According to ML-r2SCAN+rVV10, SnSb3 (space group R-3m) (remark: without LO-TO splitting) has an ω_max(Γ) of 167 cm⁻¹.
According to ML-r2SCAN, Rb4SnTe4 (space group P-421c) (remark: without LO-TO splitting) has an ω_max(Γ) of 178 cm⁻¹.
At the ML-r2SCAN level, BeRbAsO₄ (space group Cc) (remark: without LO-TO splitting) shows an ω_max(Γ) of 983 cm⁻¹.
According to ML-r2SCAN, Pb₃Sr₂O₈ (space group P6₃mc) (remark: without LO-TO splitting) has an ω_max(Γ) of 560 cm⁻¹.
At the ML-r2SCAN+U level, Mn₅Nd₄Si₄O₂₂ (space group C2/m) (remark: without LO-TO splitting) shows an ω_max(Γ) of 1029 cm⁻¹.
According to ML-r2SCAN, Ag₅Ti₃ (space group Pbam) (remark: without LO-TO splitting) has an ω_max(Γ) of 242 cm⁻¹.
According to ML-r2SCAN+rVV10, GaInZnTeS₃ (space group P1) (remark: without LO-TO splitting) has an ω_max(Γ) of 340 cm⁻¹.
At the ML-r2SCAN+U level, Y2Sc3Cr3BO18 (space group P-1) (remark: without LO-TO splitting) shows an ω_max(Γ) of 1101 cm⁻¹.
At the ML-r2SCANh level, AgDyTe₂ (space group P2₁2₁2₁) (remark: without LO-TO splitting) shows an ω_max(Γ) of 160 cm⁻¹.
At the ML-r2SCAN level, Zn₂Ba₃O₅ (space group Fmm2) (remark: without LO-TO splitting) shows an ω_max(Γ) of 564 cm⁻¹.
At the ML-HSE06 level, KTlCdF6 (space group P312) (remark: without LO-TO splitting) shows an ω_max(Γ) of 450 cm⁻¹.
According to ML-r2SCAN+U, AlZn2In2GaO8 (space group Imma) (remark: without LO-TO splitting) has an ω_max(Γ) of 705 cm⁻¹.
At the ML-r2SCAN level, Ga₄CdMnF₁₂ (space group Pnma) (remark: without LO-TO splitting) shows an ω_max(Γ) of 585 cm⁻¹.
According to ML-r2SCAN, Al4Ir7Si6 (space group Im-3m) (remark: without LO-TO splitting) has an ω_max(Γ) of 424 cm⁻¹.
According to ML-r2SCAN, WVBa₂O₆ (space group I4/m) (remark: without LO-TO splitting) has an ω_max(Γ) of 747 cm⁻¹.
At the ML-r2SCAN level, NaSrBe₂B₂O₆F (space group P6₃/m) (remark: without LO-TO splitting) shows an ω_max(Γ) of 1359 cm⁻¹.